Learned estimates of DFT results (not first-principles results)

| crystal | symmetry | system | method | remark | result |
|---|---|---|---|---|---|
| P63/mmc TiSe(10-10) on P-6m2 WN(10-10) | - | - | ML-r2SCAN+rVV10 | this method failed a lab check | work per unit area to separate the interface into two free surfaces 1.24 J m-2 |
| ZrV$_{2}$O$_{6}$ | Pbca | native vanadium interstitial | ML-r2SCAN with HSE06 band edges | further charges may be stable | (-1/0) CTL above the VBM 2.21 eV |
| LiHfON | P4/mmm | Hf vacancy diffusion, ion charge: 2, path: the easiest | ML-HSE06 on a learned potential's paths | - | migration barrier 2.98 eV |
| YAl | Cmcm | Vac$_{Al}^{×}$ center, Al-rich | ML-r2SCAN meta-GGA | - | formation energy 2.13 eV |
| CsAs$_{2}$S$_{3}$ | Pnma | P$_{S}$ center | ML-DD-RSH-CAM | further charges may be stable | (-1/0) CTL above the VBM 1.47 eV |
| SmCu2BO4 | P6_3cm | - | ML-r2SCAN+U+rVV10 | - | E$_{f}$ -2.22 eV atom⁻¹ |
| Sr$_{2}$SiS$_{4}$ | Ama2 | - | ML-r2SCAN+rVV10 | - | bulk modulus B 41.6 GPa |
| K$_{6}$ZrGe$_{4}$Se$_{13}$ | I$\bar{4}$2m | - | ML-r2SCAN+rVV10, without spin-orbit coupling, averaged at 300 K, over all directions | - | avg. m$_{h}$* 1.91 m_0 |
| melt-quenched amorphous Zr$_{51}$S$_{30}$Te$_{19}$ | - | - | ML-r2SCAN with HSE06's shift | a learned potential made the glass; this method failed a lab check | predicted E$_{Tauc}$ 2.38 eV |
| InGaAs (In fraction 0.6875)/AlAs$_{0.6875}$P$_{0.1875}$Sb$_{0.125}$ on a (001) GaAs substrate | - | - | ML-HSE06 + SOC | this method failed a lab check | valence band lineup (In$_{0.6875}$Ga$_{0.3125}$As measured from AlAs$_{0.6875}$P$_{0.1875}$Sb$_{0.125}$) 0.58 eV |
| crystalline ScC electrode on amorphous HfO$_{2}$, with 2 O/nm² at the interface | - | - | ML-r2SCAN meta-GGA | a learned potential made the glass; this method failed a lab check | effective metal work function 3.40 eV |
| F-43m ScPtSb(110) on P212121 KAs(001) | - | - | ML-r2SCAN+rVV10 with HSE06 band edges | - | valence band lineup (ScPtSb measured from KAs) 0.77 eV |